Estimates from a network trained on simulations for real and hypothetical materials (not calculations):

Calculations on Cs₂MgS₃ (P1̄, #2) with ML-DFT-HSE06 yield an electronic permittivity of 3.31.
With ML-DFT-r2SCAN, we obtain for La₂SiO₄ (Pm, #6) (temperature: 300) a mean lattice thermal conductivity with one isotope of each element at 300 K by the Boltzmann equation in r2SCAN of 2.82 W/(m K).